Properties predicted by machine learning for materials that may not exist

We ran ML-r2SCAN+rVV10 and r2SCAN on Cd3OS2 (Fdd2) and found that its max. thickness-shear k² is 10 %.
When Ir12NbSn3 (P4/mmm) is calculated with ML-DFT-r2SCAN, the smallest principal plasma frequency is 2.5 eV.
We ran ML-r2SCAN+rVV10 on ZnAgTe8Pt2 (P2/m) and found that its transverse sound velocity is 1.7 km/s.
We ran ML-r2SCAN+rVV10 on Rh2Ge3Se3 (R-3) and found that its me* in the ab plane is 1.0 m0.